Wherever a method is named below, the value is a machine-learned estimate of what it would give, not a calculation or measurement. Some random noise has been added.

The separation energy per unit area (after relaxation, impurity kept on the side that minimizes the energy) for B-ended aluminium diboride-type NbB2(0001) covered first with 3.4 atoms/nm² of C and then with Os(0001) (remark: this method has passed no lab check, and failed one on pairs that react), according to surrogate r2SCAN+rVV10, is 3.8 J/m².
Evaluating the relaxed interfacial work of separation for an interface holding 1/2 ML of H between Pb(001) and B-ended NbB2(0001) (aluminium diboride structure) (remark: not checked against measurements) with surrogate r2SCAN gives about 0.4 J/m2.
Applied to Al(111) on Ti-ended aluminium diboride-type TiB2(0001) with 5.4 B atoms per square nanometre between them (remark: this method has passed no lab check, and failed one on pairs that react), surrogate r2SCAN+rVV10 gives the work of separation (relaxed, with the impurity staying on whichever surface gives the lower energy) as 3.42 J/m2.
Property: work of separation after relaxation; system: the K(110)-on-WSi2(001) (molybdenum disilicide structure) interface carrying an amount of O equivalent to 2.50 ML (remark: this method has passed no lab check, and failed one on pairs that react); surrogate r2SCAN+rVV10 value: about 2.04 J/m2.
In surrogate r2SCAN+rVV10, the work of separation associated with Y2O3(110) (bixbyite structure) covered first with Cl impurities at 6.3e14 cm⁻² and then with Cr(110) (remark: this method failed a lab check: a work of adhesion's change between two substrates) is about 0.67 J/m2.
